ML estimates (not first-principles results).

Cs2Zn3F8 (space group C2/m) by ML-r²SCAN -> vibrational free energy (100 K) 34 meV/atom
Ga1 Na3 O9 P2 Zn2 (space group C2/m, #12) by ML-r²SCAN -> vibrational free energy (100 K) 72 meV/atom
As1 Co2 Ge1 (space group Fm3̄m, #225) by ML-r²SCAN -> vibrational free energy (100 K) 30 meV/atom
Bi1 Cl4 Cu1 (space group I4₁/a, #88) by ML-r²SCAN -> vibrational free energy (100 K) 17 meV/atom
MnAg4MoN4O12 (space group R32) by ML-r²SCAN -> vibrational free energy (100 K) 73 meV/atom
NaAgIn2S4 (space group Imma) by ML-r²SCAN -> vibrational free energy (100 K) 25 meV/atom
Ca2 O6 Sn1 W1 (space group P2₁/c, #14) by ML-r2SCAN+U -> vibrational free energy (100 K) 57 meV/atom
Cd1 Cs4 Mg1 Sn2 (space group C2/m, #12) by ML-r²SCAN -> vibrational free energy (100 K) -2 meV/atom